GdB3O6 (C2/m) / ML-DFT (r2SCAN) / predicted bandgap energy: 4.63 eV
Ba3Sc2Ge3O12 (Ia-3d), neutral germanium vacancy (VGe), Ge-rich regime / ML-DFT (r2SCAN) / defect formation energy: 9.72 eV